At the ML-r2SCAN+U+rVV10 and HSE06 level, Pd2CeF8 (P-1) shows a strongest infrared line of 465 cm-1.
At the ML-r²SCAN level, sodium aluminum molybdate (NaAlMo2O8) (P-1) shows a strongest infrared line of 773 cm-1.
According to ML-r²SCAN, RbBiW2O8 (C2/c) has a strongest infrared line of 626 cm-1.
At the ML-r2SCAN and HSE06 level, RaCu2Si2O7 (Pnma) shows a strongest infrared line of 914 cm-1.
According to ML-r2SCAN+rVV10 and r2SCAN, YSbSe3 (Pnma) has a strongest infrared line of 126 cm-1.
According to ML-r²SCAN, KLiCuPO4 (P32) has a strongest infrared line of 1026 cm-1.
At the ML-r2SCAN and HSE06 level, SrCu2Si2O7 (Pnma) shows a strongest infrared line of 916 cm-1.
According to ML-r2SCAN+rVV10 and r2SCAN, TmLiTe2 (P-421m) has a strongest infrared line of 170 cm-1.